ML-r2SCAN+U+rVV10 predicts that Y36WMo5O72 [P-1] has a B_0 of 151 GPa.
an ML model of a dielectric-dependent hybrid+SOC gives CaSnO₃/Ba₀.₅Sr₀.₅TiO₃ on a (001) KNbO₃ substrate (remark: this method failed a lab check) a valence band lineup (CaSnO₃ measured from Ba₀.₅Sr₀.₅TiO₃) of -1.11 eV.
ML-r2SCAN+rVV10 predicts that a-(Bi₂O₃)₀.₄₈₃(Ga₂O₃)₀.₁₈₃(SiO₂)₀.₃₃₃ (remark: a learned potential made the glass) has an energy of formation of -1.83 eV per atom.
ML-r2SCAN predicts that monoclinic CuInFeTe₃ [P2₁/m, no. 11] has a B_0 of 25.4 GPa.
ML-r2SCAN predicts that ReMn3 [P63/mmc] has an electron-phonon resistivity at 300 K of 62 micro-ohm cm.
ML-r2SCAN gives a-(MgO)₀.₇₅₈(Al₂O₃)₀.₁₈₆(Sc₂O₃)₀.₀₅₆ (remark: a learned potential made the glass) a ΔE_f of -2.97 eV per atom.
ML-r2SCAN+rVV10 gives amorphous Si79Al21 oxynitride with 54% N (remark: a learned potential made the glass) a mass density of 2.86 g/cc.
ML-r2SCAN predicts that a-(In₂O₃)₀.₂₈₂(ZnO)₀.₃₅₉(ZrO₂)₀.₃₅₉ (remark: a learned potential made the glass) has a static dielectric constant ε_0 of 18.0.